Estimates, from a fitted model

Columns: ML-estimated stiffness coefficient C44 [gigapascals]; ML-estimated melting point [K]; ML-estimated Debye temperature [K]
Mn$_2$PbO$_4$ | 55 1500 340
TeOF4 (space group R3m) | 9 390 211
TiAu$_{0.0728}$C$_{0.8372}$ | 140 2600 716
Ba$_{0.34}$Sr$_{0.66}$ (space group Im-3m, #229) | 10 990 130
SrAs | 27 1600 252
Mg$_{0.99}$Sn$_{0.01}$ (space group P6$_3$/mmc, #194) | 17 880 390
Mo$_3$Sb$_{5.8}$Te$_{1.2}$ | 72 1500 276
NiSiO$_3$ | 80 1800 663
Ni0.17Pd0.83 (space group Fm-3m) | 90 1600 295
SrHBr$_3$ | 10 600 163
Ge$_2$B$_2$O$_7$ | 53 1200 547
LaZrAlTe$_2$Se$_3$ | 26 1500 216
YbY$_3$ | 23 1300 182
Zn2BF7 | 22 790 346
Pt0.08Au0.92 | 40 1300 168
PdSe$_{0.1}$S$_{0.9}$ (space group P4/nmm, #129) | 25 1200 270